Estimates for ideal, clean interfaces

Q: What does ML-estimated r2SCAN+rVV10 give for R-3m RbNdS2(10-14) on P6222 CrSi2(10-10)?
A: The work per unit area to separate the interface into two free surfaces is 1.37 J m⁻².

Task: estimate the ML-estimated r2SCAN+rVV10 result for SrTiO$_{3}$(100) deposited on Xe(100).
Answer: work per unit area to separate the interface into two free surfaces 0.24 J m⁻²

Q: What does ML-estimated r2SCAN+rVV10 give for Cmcm YGe(111) on P42/mnm SnO2(100) (remark: this method failed a lab check: work of separation)?
A: The work per unit area to separate the interface into two free surfaces is 2.06 J m⁻².

Q: What does ML-estimated r2SCAN+rVV10 give for a Cd(0001)/Mg-terminated KMgF$_{3}$(001) stack (remark: this method failed a lab check: a work of adhesion's change between two substrates)?
A: The reversible work per unit area to separate the interface into two free surfaces is 0.3 J m⁻².

Task: estimate the ML-estimated r2SCAN+rVV10 result for I4/mmm Pa(101) on F-43m BP(111)B (remark: this method failed a lab check: work of separation).
Answer: work per unit area to separate the interface into two free surfaces 3.49 J m⁻²

Q: What does ML-estimated r2SCAN+rVV10 give for Lu(0001) deposited on Ti$_{2}$O(01-11)?
A: The work per unit area to separate the interface into two free surfaces is 2.54 J m⁻².

Task: estimate the ML-estimated r2SCAN+rVV10 result for P4/mmm TiAlN2(001) [rock salt (100)] on C2/m Gd3BiO3(20-1) (remark: this method failed a lab check: work of separation).
Answer: work per unit area to separate the interface into two free surfaces 1.65 J m⁻²

Q: What does ML-estimated r2SCAN+rVV10 give for P63/mmc Tc(0001) on Pnma SrCaSi(001) (remark: this method failed a lab check: work of separation)?
A: The work per unit area to separate the interface into two free surfaces is 2.32 J m⁻².

Task: estimate the ML-estimated r2SCAN+rVV10 result for SrH$_{2}$(001) deposited on tetragonal BaTiO$_{3}$(100).
Answer: work per unit area to separate the interface into two free surfaces 1.49 J m⁻²

Q: What does ML-estimated r2SCAN+rVV10 give for I4/mmm In(001) on I4/mmm Bi2O2Se(112) (remark: this method failed a lab check: work of separation)?
A: The work per unit area to separate the interface into two free surfaces is 0.8 J m⁻².

Q: What does ML-estimated r2SCAN+rVV10 give for Ce(111) on LaAlO3(10−14) (rhombohedral perovskite structure) (remark: this method failed a lab check: a work of adhesion's change between two substrates)?
A: The reversible work per unit area to separate the interface into two free surfaces is 1.94 J m⁻².

Task: estimate the ML-estimated r2SCAN+rVV10 result for ZrCoBi(110) deposited on Ba$_{2}$ZrO$_{4}$(001).
Answer: work per unit area to separate the interface into two free surfaces 1.34 J m⁻²

Q: What does ML-estimated r2SCAN+rVV10 give for Si$_{3}$Ge(110) [diamond structure (100)] deposited on CuBSe$_{2}$(101)?
A: The work per unit area to separate the interface into two free surfaces is 1.56 J m⁻².

Task: estimate the ML-estimated r2SCAN+rVV10 result for NiMnSb(100) deposited on HfTe$_{2}$(0001).
Answer: work per unit area to separate the interface into two free surfaces 1.24 J m⁻²

Task: estimate the ML-estimated r2SCAN+rVV10 result for Mo$_{3}$Al$_{2}$C(110) deposited on MgTe$_{2}$(110) (remark: this method failed a lab check: work of separation).
Answer: work per unit area to separate the interface into two free surfaces 2.38 J m⁻²

Q: What does ML-estimated r2SCAN+rVV10 give for YCu$_{5}$(0001) deposited on cubic CdSe(110) (remark: this method failed a lab check: work of separation)?
A: The work per unit area to separate the interface into two free surfaces is 1.54 J m⁻².

Task: estimate the ML-estimated r2SCAN+rVV10 result for AlB2-type YSi$_{2}$(11-20) deposited on BaPdS$_{2}$(110) (remark: this method failed a lab check: work of separation).
Answer: work per unit area to separate the interface into two free surfaces 0.64 J m⁻²

Task: estimate the ML-estimated r2SCAN+rVV10 result for PrB$_{6}$(111) deposited on Pt$_{2}$Ge(11-21).
Answer: work per unit area to separate the interface into two free surfaces 2.24 J m⁻²

Task: estimate the ML-estimated r2SCAN+rVV10 result for CuInS$_{2}$(101) deposited on RuSb$_{2}$(010).
Answer: work per unit area to separate the interface into two free surfaces 0.82 J m⁻²

Task: estimate the ML-estimated r2SCAN+rVV10 result for P63/mmc Os(10-11) on Cmcm ScSi(111).
Answer: work per unit area to separate the interface into two free surfaces 5.25 J m⁻²

Task: estimate the ML-estimated r2SCAN+rVV10 result for tetragonal YSi$_{2}$(101) deposited on GdSb(100).
Answer: work per unit area to separate the interface into two free surfaces 1.41 J m⁻²

Q: What does ML-estimated r2SCAN+rVV10 give for Rh$_{2}$P(111) deposited on NaCl(110) (remark: this method failed a lab check: work of separation)?
A: The work per unit area to separate the interface into two free surfaces is 0.56 J m⁻².

Task: estimate the ML-estimated r2SCAN+rVV10 result for Pd(111) deposited on Mo$_{5}$Si$_{3}$(101).
Answer: work per unit area to separate the interface into two free surfaces 4.63 J m⁻²

Task: estimate the ML-estimated r2SCAN+rVV10 result for Al(111) deposited on ZrSi$_{2}$(001).
Answer: work per unit area to separate the interface into two free surfaces 2.08 J m⁻²

Task: estimate the ML-estimated r2SCAN+rVV10 result for Cr$_{3}$Si(100) deposited on RhSi(110).
Answer: work per unit area to separate the interface into two free surfaces 4.18 J m⁻²

Q: What does ML-estimated r2SCAN+rVV10 give for VB(001) deposited on TaSi$_{2}$(0001)?
A: The work per unit area to separate the interface into two free surfaces is 4.97 J m⁻².

Task: estimate the ML-estimated r2SCAN+rVV10 result for Os(0001) on ZrO2(001) (baddeleyite structure) (remark: this method failed a lab check: a work of adhesion's change between two substrates).
Answer: reversible work per unit area to separate the interface into two free surfaces 1.66 J m⁻²

Q: What does ML-estimated r2SCAN+rVV10 give for NbIr$_{3}$(110) deposited on CoGa(111)?
A: The work per unit area to separate the interface into two free surfaces is 4.64 J m⁻².

Q: What does ML-estimated r2SCAN+rVV10 give for a Ni(001)/LaOCl(001) stack (remark: this method failed a lab check: a work of adhesion's change between two substrates)?
A: The reversible work per unit area to separate the interface into two free surfaces is 0.77 J m⁻².

Q: What does ML-estimated r2SCAN+rVV10 give for a Bi(0001)/Pd-terminated PdCoO$_{2}$(0001) stack (remark: this method has passed no lab check, and failed one on pairs that react)?
A: The reversible work per unit area to separate the interface into two free surfaces is 2.61 J m⁻².

Q: What does ML-estimated r2SCAN+rVV10 give for Cmc21 MoP2(010) on P6/mmm TiB2(0001)?
A: The work per unit area to separate the interface into two free surfaces is 3.95 J m⁻².

Q: What does ML-estimated r2SCAN+rVV10 give for YAg(110) deposited on Ti(10-11)?
A: The work per unit area to separate the interface into two free surfaces is 2.76 J m⁻².